Estimates from a network trained on simulations for possibly hypothetical materials

When magnesium dititanate in Cmcm, no. 63 is calculated with ML-r²SCAN+U and HSE06, the static permittivity is 20.3.
We ran ML-r²SCAN+rVV10 on Ba3AsP in P21/c, no. 14 and found that its mean electron mass is 0.59 m_e.
We ran ML-r2SCAN on a neutral V_Se center in Mg2Na4GeSe2 in P-3m1, no. 164 (Se-rich regime) and found that its defect formation energy is 4.74 eV.
When amorphous HfO2-Al2O3-ZrO2 (molar ratio 64.3:19:16.7) is calculated with ML-r²SCAN+rVV10 (remark: a learned potential made the glass), the Young's modulus is 152 GPa.
We ran ML-r²SCAN+rVV10 on the ZnBeC2N4(1-11) surface in P1, no. 1 and found that its ionization energy is 6.06 eV.
We ran ML-r2SCAN on Li4P2S6 in P-3m1 and found that its hole mass is 1.12 m_e.
When a Te_Be center in BeZnMg2Te4 in Pmn21, no. 31 is calculated with ML-HSE06 (remark: further charges may be stable), the transition level above valence band (0/-1) is 1.68 eV.
We ran ML-r2SCAN on the (130) surface of Mo6GeSi in Pbcn and found that its work function is 4.38 eV.
When the Ga4Pd2RhCa(10-17) surface in R-3m, no. 166 is calculated with ML-RPBE, the adsorption energy of H by RPBE is -0.10 eV.
When the GaAs/InxAl1−xP (x = 0.0625) interface, strained to Ge (110) is calculated with ML-HSE06 + spin-orbit coupling (remark: this method failed a lab check), the hole barrier from the first layer into the second is 0.91 eV.
When Zr(0001) on a Ta2O5(111) (B-type pentoxide structure) substrate is calculated with ML-r²SCAN+rVV10 with HSE06 band edges, the electron barrier is 0.59 eV.
When a V_Na center in NaTa3O8 in I-42m, no. 121 (in the growth limit that most favours this defect) is calculated with ML-r²SCAN with HSE06 band edges (remark: further charges may be stable), the formation energy with Fermi level in mid gap is 0.49 eV.
We ran ML-r2SCAN on NiMg3O4 in P4/mmm, no. 123 and found that its hole mass is 2.04 m_e.
We ran ML-r2SCAN on Mg22ScNd6 in R3m, no. 160 (remark: 4f levels left out) and found that its estimated band gap is 0.00 eV.
We ran ML-r2SCAN on amorphous Al2O3-Y2O3-La2O3 (molar ratio 44:38:18) (remark: a learned potential made the glass) and found that its formation energy is -3.46 eV/atom.
We ran ML-r2SCAN on amorphous As58La28Al14 oxide (remark: a learned potential made the glass) and found that its estimated gap with tail states is 3.75 eV.
We ran ML-r²SCAN+U on ZnTiMo(PO4)3 in R3c and found that its hole mass is 7.9 m_e.
We ran ML-RPBE on the Rh3Hf5(10-12) surface in P63/mcm, no. 193 and found that its adsorption energy of CH3 by RPBE is -0.03 eV.
We ran ML-r²SCAN+rVV10 on the Ru(11-20)/1L-h-BN junction and found that its unrelaxed work of separation is 1.19 J/m².
When Zn6Sc6BaP10 in P3m1, no. 156 is calculated with ML-r²SCAN+rVV10 (remark: without LO-TO splitting), the top optical phonon is 374 cm-1.
When the tetragonal Si3Ge(110) [diamond structure (100)]/cubic MnSe(100) heterojunction is calculated with ML-r²SCAN+rVV10 with HSE06 band edges, the valence offset (film less substrate) is 0.47 eV.
We ran ML-LDA on the LiPt3Ge2(11-21) surface in P6/mmm, no. 191 and found that its work function is 4.97 eV.
When amorphous Se64S36 is calculated with ML-r²SCAN+rVV10 (remark: a learned potential made the glass), the formation energy is 0.10 eV/atom.
When the Ni4Sm3Co4(011) surface in Immm, no. 71 is calculated with ML-r2SCAN, the work function is 2.92 eV.
We ran ML-HSE06 on InRu2Sb5 in Pmn21, no. 31 and found that its estimated band gap is 0.09 eV.
When the AlxGa1−xSb (x = 0.9375)/In0.1875Al0.5Ga0.3125P0.1875Sb0.8125 interface, strained to GaAs (001) is calculated with ML-HSE06 + spin-orbit coupling (remark: this method failed a lab check), the electron barrier from the first layer into the second is 0.12 eV.
We ran ML-r2SCAN on a neutral V_Ag center in Zn11AgY in C2/m, no. 12 (Ag-rich regime) and found that its defect formation energy is 0.70 eV.
We ran ML-r2SCAN on Zn8Si7GeSb12As4 in C2 and found that its electronic permittivity by r2SCAN is 14.1.
We ran ML-r²SCAN with HSE06 band edges on Si(100) covered by TiZn2 (remark: this method failed a lab check) and found that its electron barrier is 0.32 eV.
We ran ML-r2SCAN on LaMn2C2 in R-3m and found that its estimated band gap is 0.00 eV.
When the (113) surface of TaMo5Rh9 in Cm is calculated with ML-r2SCAN, the surface energy is 2.60 J/m2.
When the Ca5Si3F(100) surface in I4/mcm, no. 140 is calculated with ML-r2SCAN, the work function is 2.37 eV.